Estimated by a model fitted to DFT

polar orthorhombic HfO2, carbon in place of one oxygen atom paired with lutetium replacing a hafnium atom by ML-predicted HSE06 (remark: shallow levels aren't counted) -> ε(+2/+1) − E_V 3.05 eV